Similarly, the ML-estimated longitudinal sound speed of Cs3La4Ta3S7O20 is 4.4 km/s.